Predictions of a model fitted to DFT for real and hypothetical materials.

La3AsSe6 (space group Cmc21), (110) surface
functional: an ML model of the study of adsorption in HSE06 (starting from r²SCAN+rVV10's structures)
HSE06 ΔE_ads(H): 0.70 eV

AlNb₃Re₂ (space group #123), (001)-oriented surface
functional: ML-RPBE
energy of hydrogen adsorption with the revised Perdew–Burke–Ernzerhof (RPBE) functional: -0.60 eV

Cu₂NiS₃ (space group #9), (001)-oriented surface
functional: an ML model of the study of adsorption in HSE06 (starting from r²SCAN+rVV10's structures)
HSE06 ΔE_ads(O): 1.96 eV

FeB (space group I41/amd), (105) surface
functional: ML-RPBE
energy of oxygen adsorption with the revised Perdew–Burke–Ernzerhof (RPBE) functional: -0.33 eV

AlCu₄La₂Zn₃ (space group #115), (112)-oriented surface
functional: ML-RPBE
OH adsorption energy (RPBE): -1.38 eV

CdGeP2 (space group I-42d), (110) surface
functional: ML-RPBE
energy of oxygen adsorption with the revised Perdew–Burke–Ernzerhof (RPBE) functional: 0.40 eV

O₅Sr₄Zn (space group #29), (101)-oriented surface
functional: ML-RPBE
N₂ adsorption energy (RPBE): 1.88 eV

AlCa₃P₃ (space group #62), (201)-oriented surface
functional: an ML model of the study of adsorption in HSE06 (starting from r²SCAN's structures)
COOH adsorption energy (HSE06): -0.80 eV

CCuGe₂Ta₃ (space group #12), (010)-oriented surface
functional: an ML model of the study of adsorption in HSE06 (starting from r²SCAN's structures)
HSE06 ΔE_ads(S): -2.54 eV

Ni₃P₅Se₅V₂ (space group #215), (210)-oriented surface
functional: an ML model of the study of adsorption in HSE06+D4 (starting from r²SCAN+rVV10's structures)
E_ads of CO (HSE06+D4): -1.12 eV

O₇Rb₄V₂ (space group #12), (312)-oriented surface
functional: an ML model of the study of adsorption in HSE06+D4 (starting from r²SCAN+rVV10's structures)
H adsorption energy (HSE06+D4): 0.13 eV

InNiO₃ (space group #62), (121)-oriented surface
functional: ML-RPBE
energy of oxygen adsorption with the revised Perdew–Burke–Ernzerhof (RPBE) functional: 2.77 eV

ZnZr₃ (space group #223), (111)-oriented surface
functional: ML-r2SCAN meta-GGA
O adsorption energy (r2SCAN): -3.46 eV

Cr₂Si₇Th₃ (space group #5), (261̄)-oriented surface
functional: an ML model of the study of adsorption in HSE06+D4 (starting from r²SCAN's structures)
E_ads of CO (HSE06+D4): -1.88 eV

N₅Ti₄ (space group #87), (130)-oriented surface
functional: ML-RPBE
energy of nitrogen adsorption with the revised Perdew–Burke–Ernzerhof (RPBE) functional: 1.09 eV

Bi2TaAl (space group P63/mmc), (10-10) surface
functional: ML-RPBE
CH₃ adsorption energy (RPBE): 0.51 eV

As₂BeGe (space group #122), (110)-oriented surface
functional: ML-RPBE
energy of hydrogen adsorption with the revised Perdew–Burke–Ernzerhof (RPBE) functional: -0.10 eV

Bi3ScO6 (space group Cmc21), (110) surface
functional: ML-RPBE
energy of hydrogen adsorption with the revised Perdew–Burke–Ernzerhof (RPBE) functional: 0.24 eV

Ga₄Sc₆Sr (space group #187), (202̄1)-oriented surface
functional: ML-r2SCAN meta-GGA
F adsorption energy (r2SCAN): -3.49 eV

Au₂MgSr (space group #51), (001)-oriented surface
functional: ML-RPBE
CO adsorption energy (RPBE): -0.26 eV

FeInS (space group Pnma), (010) surface
functional: ML-BEEF-vdW, on RPBE's structures
Cl adsorption energy (BEEF-vdW): -0.77 eV

P₆PdS₁₆ (space group #84), (121)-oriented surface
functional: ML-BEEF-vdW, on RPBE's structures
E_ads of CO (BEEF-vdW): -0.24 eV

RuC (space group P-6m2), (0001) surface
functional: ML-RPBE
energy of oxygen adsorption with the revised Perdew–Burke–Ernzerhof (RPBE) functional: -0.39 eV

Nb₃Si (space group #86), (201)-oriented surface
functional: ML-r2SCAN meta-GGA
E_ads of COOH (r2SCAN): -2.68 eV